Estimates, from a fitted model

For each compound: ML-estimated compression modulus [GPa]; ML-estimated average volume per atom [Å³]; ML-estimated thermal conductivity κ [W/mK]; ML-estimated enthalpy of formation [eV/atom]; ML-estimated isotropic shear modulus [GPa]
K5(AsO4)Se is 26.5 22.3 0.99 -1.74 12
RbReS4 [I41/a, #88] is 14.7 27.5 1.58 -0.68 7.3
NdFeSe3 [Pnma] is 68 22.1 1.17 -1.29 30
Mg0.38Mn0.62Cr2O4 is 198 10.59 7.0 -2.45 73
CNaO3 is 33.7 11.88 2.36 -1.62 17
PrNb3C is 140 17.87 14.6 -0.32 60
Al2Be3Ge6O18 is 154 12.03 7.6 -2.46 63
Cd0.92Be0.08Te is 43.2 32.3 2.15 -0.49 15
Li0.09Co0.91O is 173 9.55 6.1 -1.36 67
NaAs3 is 18.7 26.3 1.69 -0.19 10
NaRh0.99Cr0.01SiO4 is 113 10.99 4.41 -2.16 60
SrCe0.82Y0.18O2.925 is 112 15.55 2.83 -3.54 56
Er2Ge4CN6 is 120 13.62 4.78 -0.67 72
O12SrTi7 is 182 10.88 2.59 -3.25 79
CaGe2Pr2 is 60 27.1 4.44 -0.87 39
As2BaO8Sn is 52 15.05 3.75 -2.01 33